Cu2ZnSnTe3S (space group Pmn21) | ML-r²SCAN+rVV10 (remark: without LO-TO splitting) | top zone-centre optical mode: 295 cm-1